{"formula": "AlY6Se4 (001)", "sg": "Cmcm", "xc": "ML-r2SCAN+rVV10", "work function [eV]": 3.18}
{"formula": "Bi2RhSr (001)", "sg": "P4/nmm", "xc": "ML-DFT (r2SCAN)", "work function [eV]": 4.19}